To the reader: each result here is what a machine-learned model estimates the named functional would give, not a calculation or measurement. Some random noise has been added.

As for Au(001)/W2C(101) (ζ-Fe2N structure) with 7.1e14 atoms/cm² of C between film and substrate (remark: not checked against measurements), the interfacial work of separation (both surfaces relaxed, impurity retained by the one that binds it more strongly) with ML-r2SCAN comes out at 0.8 J/m2.
Q: What is the ML-r2SCAN relaxed work of separation for Co(0001) on N-ended δ-MoN-type MoN(11-20) with Cl at a coverage of 0.43 ML where the two meet (remark: not checked against measurements)? A: 0.19 J/m².
The ML-r2SCAN+rVV10 value of the relaxed separation energy per unit area for the Bi(0001)/orthorhombic perovskite-type LaScO3(010) boundary decorated with 2.3e14 F atoms per square centimetre (remark: this method failed a lab check: a work of adhesion's change between two substrates) is about 0.51 J/m².
The predicted work of separation (relaxed separated slabs minus the joined interface, per unit area, with the impurity on its preferred side) for the Sn(100)/B-ended aluminium diboride-type ScB2(0001) interface after the addition of Cl at 2/3 monolayer coverage (remark: not checked against measurements), using ML-r2SCAN, is 0.1 J/m².
In the case of the Ca(111)/TiN(110) (rock salt structure) interface with 1/2 ML of F (remark: not checked against measurements), the film-substrate work of separation (including relaxation, with the impurity remaining on the surface where it is more stable) from ML-r2SCAN is 2.20 J/m2.
The ML-r2SCAN+rVV10 number for the work of separation (relaxed, with the impurity staying on whichever surface gives the lower energy) of a film of In(101) on α-cristobalite-type SiO2(101) with Zr at 0.56 monolayer coverage at the interface (remark: this method failed a lab check: a work of adhesion's change between two substrates) is about 0.57 J/m².
Checked the ML-r2SCAN work of separation after relaxation for the Pb(111)/B-ended TaB2(0001) (aluminium diboride structure) interface after the addition of an amount of N equivalent to 1 ML (remark: not checked against measurements) and got 0.0 J/m².
When a film of K(110) on WSi2(001) (molybdenum disilicide structure) with 6.5 atoms of H per square nanometre at the interface (remark: not checked against measurements) is treated with ML-r2SCAN, the work of separation is 0.74 J/m².
Density functional theory with ML-r2SCAN puts the work of separation (relaxed separated slabs minus the joined interface, per unit area, with the impurity on its preferred side) for an interface holding 2.1 atoms of Cl per square nanometre between Ru(0001) and γ-LiAlO2-type LiAlO2(100) (remark: not checked against measurements) at 0.1 J/m².
Checked the ML-r2SCAN+rVV10 relaxed work of adhesion for the Al(111)/C49-type TiSi2(010) interface with 10.4 atoms of N per square nanometre (remark: this method has passed no lab check, and failed one on pairs that react) and got 1.11 J/m2.
Evaluating the work of adhesion (energy per area to part the interface into relaxed surfaces, leaving the impurity where the energy is lower) for the Rh(111)/ZnO(10-10) (wurtzite structure) boundary decorated with B at a coverage of 0.88 ML (remark: this method failed a lab check: a work of adhesion's change between two substrates) with ML-r2SCAN+rVV10 gives 2.8 J/m².
As for the Cd(0001)/Al-ended 211 MAX-type Ti2AlN(0001) junction incorporating an amount of B equivalent to 0.29 ML (remark: this method has passed no lab check, and failed one on pairs that react), the film-substrate work of separation (including relaxation, with the impurity remaining on the surface where it is more stable) with ML-r2SCAN+rVV10 comes out at about 0.8 J/m2.
We report the ML-r2SCAN relaxed separation work for a film of Cu(111) on rock salt-type LiF(110) with F impurities at 7.2e14 cm⁻² at the interface (remark: not checked against measurements) as 0.7 J/m2.
